Within ML-r2SCAN+rVV10, RbInCdCl6 (space group I-43m, no. 217) is found to have a m_h* of 8.9 m_0.

Ca2Pt4As3 (110) (space group I-4m2, no. 119) was studied in ML-r2SCAN meta-GGA, where its WF equals 4.12 eV.

Nd7Gd7In7CO24 (space group P1, no. 1) was studied in ML-HSE06 hybrid DFT (remark: 4f levels left out), where its estimated band gap E_g equals 1.02 eV.

Within ML-r2SCAN+rVV10 with HSE06 band edges, Sn(100) on PbO(001) (litharge structure) is found to have a Schottky barrier Φ_n of 1.00 eV.